Q: What does ML-r2SCAN meta-GGA give for the ScRu/β-Ga₂O₃ (001) interface?
A: The energy per unit interface area is -2.19 J/m².